Approximate values: calculated results with some random noise added.

With the approximate r2SCAN+rVV10 with HSE06 band edges functional, the E_F − E_v at the interface for P63/mmc Ti3Al(0001) on R-3c TeO3(0001) (remark: this method failed a lab check: a barrier's change between two metals on one substrate) works out to about 2.51 eV.
Approximate r2SCAN with HSE06 band edges puts the E_F − E_v at the interface for HfZr/amorphous SiO₂ (remark: a learned potential made the glass; doubtful) at about 6.12 eV.
In this work, the E_F − E_v at the interface for β-Ga₂O₃ (100) with a WIr₃ overlayer (remark: this method failed its lab check) at the approximate r2SCAN with HSE06 band edges level is 3.2 eV.
The E_F − E_v at the interface for BeF₂ (101̄0) contacted by TaN (101̄0) (P6̄2m) (remark: this method failed a lab check: a barrier's change between two metals on one substrate), according to approximate r2SCAN+rVV10 with HSE06 band edges, is 8.10 eV.
Modelling NbZr/amorphous ZrO₂ (remark: a learned potential made the glass; doubtful) with approximate r2SCAN with HSE06 band edges, one finds that the E_F − E_v at the interface is 4.0 eV.
Here the E_F − E_v at the interface for ZnO (101̄0) with a FeGe overlayer (remark: this method failed its lab check) is given by approximate r2SCAN with HSE06 band edges as about 2.40 eV.
